Crystal; Space group; Theory; Rms Fermi velocity [×10⁵ m/s]
Sc5Si2As; I4/mcm; ML-r2SCAN; 2.06
AlGe₄; P2/c; ML-r2SCAN; 6.53
SrAl3Cu2Rh2; Pm; ML-r2SCAN; 5.34
CuSi₆Ni₇Pd₁₇Pt₃; Cmm2; ML-r2SCAN; 2.86
La₄W₂Al₃C₃; C2/c; ML-r2SCAN; 2.87
Al10Co3NiAu4; P-3m1; ML-r2SCAN; 7.03
Mn₅IrPt₄; P4/m; ML-r2SCAN; 4.38
Y4CSb2Au; P-3m1; ML-r2SCAN; 3.44
NiRhAs; P4mm; ML-r2SCAN; 5.64
TaMn₅Sb₄; P4/mmm; ML-r2SCAN; 4.16
CaW₂Co₆; Immm; ML-r2SCAN; 1.98
AgFeH₂; P2/m; ML-r2SCAN+U; 4.64
Y₁₆Pt₇Ge₈; Pm; ML-r2SCAN; 2.33
CaZnAl3; I-4m2; ML-r2SCAN; 9.6
SrZnInGaSn; I4mm; ML-r2SCAN; 9.5
MgZr6As; Amm2; ML-r2SCAN; 2.27
SeRu₅Al₄; F222; ML-r2SCAN; 3.31
AlTiZnAu; P4mm; ML-r2SCAN; 4.86
YIn3W4; I4; ML-r2SCAN; 3.36
Nb5Pt; Cmmm; ML-r2SCAN; 4.59
Co₆Rh; Immm; ML-r2SCAN; 4.73
Sc5MgTi2; P-1; ML-r2SCAN; 1.45
YMnFeSi₂; P4₂/mcm; ML-r2SCAN; 3.50
Y₁₆GeC₇Se₄S₄; Amm2; ML-r2SCAN; 4.12